Formula  Method  Remark  Electron barrier [eV]
Fm-3m Ag(100) on Pnnm InS(100)  ML-r²SCAN+rVV10 with HSE06 band edges  this method failed a lab check  0.04
TaAs2 (20-1)/CuAlSe2 (103) contact  ML-r²SCAN+rVV10 with HSE06 band edges  this method failed a lab check  1.30